# Properties predicted by machine learning for known or invented materials (not calculations)

LaScO3/PbZr0.25Ti0.75O3 on BiGa0.75In0.25O3(001) was studied in an ML model of a dielectric-dependent hybrid + spin-orbit coupling (remark: this method failed a lab check), where its valence band offset ΔE_v (positive if lower in PbZr0.25Ti0.75O3) equals -1.01 eV.